Machine-learning estimates, not calculations

Formula; Functional; Remark; Work of separation [J/m^2]
tetragonal LaOF (001)/antifluorite K₂Te (111) interface; ML-r2SCAN+rVV10; -; 0.37
orthorhombic TiSi (210)/c-BN (100) interface; ML-r2SCAN+rVV10; this method failed a lab check: work of separation; 2.6
α-V₃S (101)/hexagonal TaB₂ (0001) interface; ML-r2SCAN+rVV10; -; 4.24
fcc Al (100)/trigonal BaMg₂Sb₂ (101̄1) interface; ML-r2SCAN+rVV10; this method failed a lab check: work of separation; 0.7
α-V₃S (110)/trigonal Ta₂C (0001) interface; ML-r2SCAN+rVV10; -; 3.86
Fm-3m HfB12(110) on Pm-3m HoMg(110); ML-r2SCAN+rVV10; -; 4.08
P212121 KAs(001) on Pnma Ca3SiO(001); ML-r2SCAN+rVV10; -; 0.65
R-3m Bi(01-12) on R-3m KLaTe2(10-14); ML-r2SCAN+rVV10; this method failed a lab check: work of separation; 0.47
cubic YMg (100)/orthorhombic Pd₇Se₄ (010) interface; ML-r2SCAN+rVV10; -; 4.09
P6/mmm ZrB2(0001) on P63/mmc Ti3SiC2(0001); ML-r2SCAN+rVV10; -; 8.65
hexagonal Ti₃Se₄ (101̄0)/monoclinic Ta₂Te₃ (201̄) interface; ML-r2SCAN+rVV10; -; 0.94
Pd (111)–Ga₂O₃ (010) (β-gallia structure) interface; ML-r2SCAN+rVV10; this method failed a lab check: a work of adhesion's change between two substrates; 1.82
hexagonal Ru₇B₃ (101̄0)/cubic Fe (100) interface; ML-r2SCAN+rVV10; -; 4.58
fcc Cu (100)/tetragonal K₂PtCl₄ (001) interface; ML-r2SCAN+rVV10; this method failed a lab check: work of separation; 0.21
hexagonal TiSe (101̄0)/tetragonal InGaP₂ (112) [zincblende (110)] interface; ML-r2SCAN+rVV10; this method failed a lab check: work of separation; 0.54
cubic TiIr₃ (100)/monoclinic LaTaO₄ (100) interface; ML-r2SCAN+rVV10; this method failed a lab check: work of separation; 1.64
Pt(111) on Ti-ended Ti2SnC(0001) (211 MAX structure); ML-r2SCAN+rVV10; this method has passed no lab check, and failed one on pairs that react; 6.09
fcc Al (111)/tetragonal Co₂B (211) interface; ML-r2SCAN+rVV10; -; 3.85
orthorhombic Ca₃SiO (110)/rhombohedral Ba₂NF (011̄2) interface; ML-r2SCAN+rVV10; -; 1.27
C15 ZrW₂ (111)/cubic La (111) interface; ML-r2SCAN+rVV10; -; 3.43
hexagonal WC (101̄0)/cubic CuI (100) interface; ML-r2SCAN+rVV10; this method failed a lab check: work of separation; 1.1
tetragonal CdSnAs₂ (110)/trigonal Te (101̄0) interface; ML-r2SCAN+rVV10; -; 0.54
Au (001)–Ti₂N (101) (anti-rutile structure) interface; ML-r2SCAN+rVV10; this method has passed no lab check, and failed one on pairs that react; 3.2
Os (0001)–SrVO₃ (110) (cubic perovskite structure) interface; ML-r2SCAN+rVV10; this method has passed no lab check, and failed one on pairs that react; 1.42
P-421m AgYTe2(101) on R3c LiNbO3(11-20); ML-r2SCAN+rVV10; -; 1.05
monoclinic TaTe₂ (201̄)/trigonal Hf₂N₂S (0001) interface; ML-r2SCAN+rVV10; this method failed a lab check: work of separation; 0.62
Sn (100)–Nb₂C (0001) (anti-CdI2 structure) interface; ML-r2SCAN+rVV10; this method has passed no lab check, and failed one on pairs that react; 3.26
tetragonal MnF₂ (101)/hexagonal Si₃N₄ (101̄0) interface; ML-r2SCAN+rVV10; -; 1.67
cubic HoTe (100)/defect chalcopyrite ZnIn₂Te₄ (100) interface; ML-r2SCAN+rVV10; this method failed a lab check: work of separation; 0.67
tetragonal CuAu (001)/orthorhombic Sb₂S₃ (100) interface; ML-r2SCAN+rVV10; this method failed a lab check: work of separation; 1.57
tetragonal Nb₄N₅ (100)/CsCl-type TbZn (100) interface; ML-r2SCAN+rVV10; -; 3.37
hexagonal GaN (0001)B/hexagonal MoTe₂ (0001) interface; ML-r2SCAN+rVV10; -; 0.52